{"compound": "Mn₂Ge₃", "space_group": "C2/m", "method": "ML-DFT-r2SCAN", "remark": "probably metallic, and in good metals electrons carry most of the heat", "minimum lattice thermal conductivity [W/(m K)]": 0.84}
{"compound": "Ba₂Ca₂YAuN₂", "space_group": "Amm2", "method": "ML-DFT-r2SCAN", "remark": "probably metallic, and in good metals electrons carry most of the heat", "minimum lattice thermal conductivity [W/(m K)]": 0.433}
{"compound": "Li2Mg30V3Sb3Ru6", "space_group": "I4/mmm", "method": "ML-DFT-r2SCAN", "remark": "probably metallic, and in good metals electrons carry most of the heat", "minimum lattice thermal conductivity [W/(m K)]": 0.95}
{"compound": "La₂₁Si₆GeAs₈", "space_group": "Cmmm", "method": "ML-r2SCAN+rVV10", "remark": "probably metallic, and in good metals electrons carry most of the heat", "minimum lattice thermal conductivity [W/(m K)]": 0.500}
{"compound": "Ca₂MnIrO₆", "space_group": "P4̄3m", "method": "ML-r2SCAN+U", "remark": "probably metallic, and in good metals electrons carry most of the heat", "minimum lattice thermal conductivity [W/(m K)]": 1.39}
{"compound": "Be₅HfAs₆", "space_group": "C2/m", "method": "ML-DFT-r2SCAN", "remark": "probably metallic, and in good metals electrons carry most of the heat", "minimum lattice thermal conductivity [W/(m K)]": 0.90}
{"compound": "Mg₃Rh₄S₂", "space_group": "Pnnn", "method": "ML-DFT-r2SCAN", "remark": "probably metallic, and in good metals electrons carry most of the heat", "minimum lattice thermal conductivity [W/(m K)]": 0.97}
{"compound": "MgHgI2N2O6", "space_group": "P-1", "method": "ML-r2SCAN+rVV10", "minimum lattice thermal conductivity [W/(m K)]": 0.557}